Surrogate-model predictions

P2$_1$/c MoO$_2$(10$\bar{1}$)/I4/mmm TiAl$_3$(101) interface; ML-predicted r²SCAN+rVV10; work of separation 3.57 J/m²